Output of a DFT surrogate:

When LaNdAu<sub>2</sub>S<sub>4</sub> (space group Cc, monoclinic) is calculated with ML-r2SCAN meta-GGA, the energy offset between the first and second valence bands is 0.12 eV.
When CaPt<sub>3</sub>S<sub>4</sub> (space group Pm, monoclinic) is calculated with ML-r2SCAN meta-GGA, the energy offset between the first and second valence bands is 0.23 eV.
When Rb2Cr2CeO6 (space group C2/m) is calculated with ML-r2SCAN meta-GGA, the energy offset between the first and second valence bands is 0.07 eV.
We ran ML-r2SCAN+rVV10 on NaLiCeS<sub>3</sub> (space group P2<sub>1</sub>/m, monoclinic) and found that its energy offset between the first and second valence bands is 0.02 eV.